Machine-learning estimates, not calculations

Within surrogate HSE06, the Ca interstitial, q = +2 in bixbyite Sc2O3 is found to have a migration barrier of 1.82 eV.

Within ML-predicted HSE06, Ag on Zn's site next to B on Zn's site in wurtzite ZnO (remark: shallow levels aren't counted) is found to have a CBM-referenced depth of ε(+1/0) of 1.69 eV.

Within estimated HSE06, the -2 state of Te_O bound to a nearest-neighbour O vacancy in HfSiO4 (zircon-type) is found to have a migration barrier of 4.58 eV.

The nearest-neighbour pair of Zn occupying one Si site and the Mg-on-Si substitution in diamond cubic Si was studied in surrogate HSE06, where its binding energy (positive if they attract) (Mg_Si(-1) + Zn_Si(-1) → Mg_Si–Zn_Si(-2)) equals 1.34 eV.

Within surrogate HSE06, Al on Sn's site next to Sr on Sn's site in tetragonal rutile SnO2 is found to have a binding energy of the pair in charge state 0 of 1.32 eV.

As on W's site next to Ta on W's site in 2H-WSe2 was studied in surrogate HSE06 (remark: shallow levels aren't counted), where its thermodynamic 0/-1 level above the valence band equals 0.53 eV.

Within ML-predicted HSE06, Cl on Si's site next to interstitial O in 4H-SiC (remark: shallow levels aren't counted) is found to have a transition level below conduction band (0/-1) of 0.42 eV.

A Sn atom occupying a C site next to Sr at a C site in diamond (C) was studied in estimated HSE06 (remark: shallow levels aren't counted), where its ε(0/-1) − E_V equals 4.41 eV.

The +2 state of Ta_int in TiO2 (rutile) was studied in ML-r2SCAN, where its migration barrier equals 1.87 eV.

Al substituting for Si in the first coordination shell of Zr at a site normally held by Si in β-Si3N4 was studied in surrogate HSE06, where its defect-pair binding energy for Al_Si(0) + Zr_Si(0) → Al_Si–Zr_Si(0) equals 0.07 eV.

Within ML-HSE06, gallium at an indium site beside beryllium substituting for indium in bixbyite In2O3 in Ia-3 is found to have a binding energy (positive if they attract) (Be_In(+1) + Ga_In(0) → Be_In–Ga_In(+1)) of 0.23 eV.

Mn on the Al sublattice next to interstitial Cl in wurtzite AlN was studied in ML-predicted HSE06 (remark: shallow levels aren't counted), where its ε(+2/+1) above the valence band maximum equals 0.5 eV.

Within ML-HSE06, the Na_Zn-Sr_Zn complex in zinc-blende ZnS in F-43m is found to have a binding energy at E_F = mid-gap of -0.03 eV.

Sb on Zn's site next to a vacancy of Se in zinc-blende ZnSe in F-43m was studied in estimated HSE06, where its binding energy (positive if they attract) (Sb_Zn(+1) + v_Se(0) → Sb_Zn–v_Se(+1)) equals 1.12 eV.

O on P's site next to Te on P's site in zinc-blende InP was studied in ML-estimated HSE06, where its binding energy of the complex formed via O_P(0) + Te_P(+1) → O_P–Te_P(+1) equals 0.19 eV.

The C_Hf-Ca_Hf pair in monoclinic HfO2 was studied in surrogate HSE06 (remark: shallow levels aren't counted), where its -2/-4 thermodynamic level (from VBM) equals 4.68 eV.